Values estimated by a neural network for materials that may not exist.

tetragonal Cu2FeO4 [I4_1/amd]; ML-r2SCAN+U; plasma frequency: 1.50 eV
trigonal Ba3AgTe2S9 [P-3m1]; ML-DFT (r2SCAN); plasma frequency: 2.29 eV